monoclinic BaBi2Fe2O7 (barium bismuth iron oxide) [C2] / ML-DFT (r2SCAN) / electronic polarisability 26.2 Å³ per formula unit
orthorhombic CsRbLuF5 (cesium rubidium lutetium fluoride) [Pnna] / ML-DFT (r2SCAN) / electronic polarisability 9.9 Å³ per formula unit
KNa3Mg3HgSb4 [P4bm] / ML-hybrid DFT (HSE06) / electronic polarisability 55.0 Å³ per formula unit
rhombohedral AgRhS2 (silver rhodium sulfide) [R3m] / ML-r2SCAN and PBEsol+U / electronic polarisability 14.9 Å³ per formula unit
MgCB6 [Cmce] / ML-DFT (r2SCAN) / electronic polarisability 10.8 Å³ per formula unit
monoclinic Cd2TiSn2O8 (cadmium titanium tin oxide) [C2/m] / ML-hybrid DFT (HSE06) / electronic polarisability 20.5 Å³ per formula unit
rhombohedral Hf3Mg2Bi2O11 (hafnium magnesium bismuth oxide) [R3] / ML-hybrid DFT (HSE06) / electronic polarisability 28.9 Å³ per formula unit
La3FeAlSe7 [P63] / ML-hybrid DFT (HSE06) / electronic polarisability 48.9 Å³ per formula unit
orthorhombic BaFeO2 (barium iron oxide) [Cmcm] / ML-DFT (r2SCAN) / electronic polarisability 8.7 Å³ per formula unit
orthorhombic In2AlB3Se9 [Amm2] / ML-hybrid DFT (HSE06) / electronic polarisability 53.0 Å³ per formula unit
Na2CaAlF7 [Imma] / ML-hybrid DFT (HSE06) / electronic polarisability 7.5 Å³ per formula unit
monoclinic Ca5SiGeO9 [C2/c] / ML-hybrid DFT (HSE06) / electronic polarisability 19.8 Å³ per formula unit
Li2Co4AgHgF14 [P-1] / ML-r2SCAN+U and HSE06 / electronic polarisability 23.9 Å³ per formula unit
triclinic KDyV4O12 (potassium dysprosium vanadium oxide) [P-1] / ML-DFT (r2SCAN) / electronic polarisability 30.6 Å³ per formula unit
monoclinic CaLaLiTe3 (calcium lanthanum lithium telluride) [P2_1/m] / ML-hybrid DFT (HSE06) / electronic polarisability 28.7 Å³ per formula unit
rhombohedral CoGa3O6 (cobalt gallium oxide) [R3] / ML-r2SCAN+U / electronic polarisability 12.7 Å³ per formula unit
trigonal Fe2Ca3TeO9 [P-3m1] / ML-hybrid DFT (HSE06) / electronic polarisability 22.0 Å³ per formula unit
ZnTe2O6H2 [P-3] / ML-r2SCAN and r2SCAN+rVV10 / electronic polarisability 15.9 Å³ per formula unit
Ba4HgTe2O9 [Pmn21] / ML-DFT (r2SCAN) / electronic polarisability 37.1 Å³ per formula unit
cubic NaRuAlH6 (sodium ruthenium aluminum hydride) [F-43m] / ML-hybrid DFT (HSE06) / electronic polarisability 9.4 Å³ per formula unit
Ba3TiO6 [P1] / ML-r2SCAN and HSE06 / electronic polarisability 18.8 Å³ per formula unit
rhombohedral MgHgSeTe [R3m] / ML-hybrid DFT (HSE06) / electronic polarisability 20.1 Å³ per formula unit
RaScAlS2O2 [C2] / ML-hybrid DFT (HSE06) / electronic polarisability 17.8 Å³ per formula unit
monoclinic MnBeP4S8 [C2] / ML-r2SCAN+rVV10 and PBEsol+U / electronic polarisability 49.9 Å³ per formula unit
YZn2MoO6 [Pca21] / ML-PBEsol+U / electronic polarisability 17.0 Å³ per formula unit
trigonal PtMgTeO6 [P-31c] / ML-r2SCAN and PBEsol+U / electronic polarisability 13.9 Å³ per formula unit
monoclinic Lu2Mo3O12 (lutetium molybdenum oxide) [C2/c] / ML-hybrid DFT (HSE06) / electronic polarisability 26.4 Å³ per formula unit
BaAlH5 [P21] / ML-DFT (r2SCAN) / electronic polarisability 10.5 Å³ per formula unit
monoclinic CrNiVO9P2 [Pm] / ML-hybrid DFT (HSE06) / electronic polarisability 17.3 Å³ per formula unit
natisite-type TiLi2GeO5 / ML-hybrid DFT (HSE06) / electronic polarisability 9.8 Å³ per formula unit
YCuThTe4 [P2/m] / ML-hybrid DFT (HSE06) / electronic polarisability 39.2 Å³ per formula unit
monoclinic Rh2HoO4Cl [C2] / ML-DFT (r2SCAN) / electronic polarisability 17.3 Å³ per formula unit